Surrogate-model predictions for materials that may not exist:

LiAlB4C4 (P21/c)
functional: ML-DFT-r2SCAN
predicted band gap: 1.08 eV

amorphous Ge25S75
functional: ML-r2SCAN+D3
remark: a learned potential made the glass
E_form: -0.19 eV/atom

amorphous Zr42As11Te29Se18
functional: ML-r2SCAN+rVV10
remark: a learned potential made the glass
Young modulus: 51.5 GPa

tungsten rhodium silicide (WRhSi2) (P2_1)
functional: ML-DFT-r2SCAN
modulus of rigidity: 102 GPa